| Formula | Symmetry | Theory | Remark | Top optical phonon [cm⁻¹] |
|---|---|---|---|---|
| CaGd3In9Te2O23 | Pcca | ML-DFT (PBEsol) | without LO-TO splitting | 706 |